ML estimates for materials that may not exist (not first-principles results):

We ran ML-r2SCAN shifted to the HSE06 gap on tetragonal Ag1 F6 K1 Zn2 (space group P4_2mc) and found that its long-wavelength birefringence is 0.0033.